Surrogate-model predictions

{"formula": "L12 VRh3(110)/hexagonal Zr(10-10) junction", "xc": "ML-estimated r²SCAN+rVV10", "work of separation per unit area [J/m^2]": 5.62}
{"formula": "Pa-3 PtP2(100) on Pm-3m KTaO3(100)", "xc": "ML-estimated r²SCAN+rVV10", "work of separation per unit area [J/m^2]": 0.49}
{"formula": "rhombohedral LaSb5O12(10-14)/tetragonal SrMoO4(101) junction", "xc": "ML-estimated r²SCAN+rVV10", "work of separation per unit area [J/m^2]": 0.53}
{"formula": "hexagonal NbSi2(0001)/hexagonal K3As(0001) junction", "xc": "ML-estimated r²SCAN+rVV10", "remark": "this method failed a lab check: work of separation", "work of separation per unit area [J/m^2]": 0.72}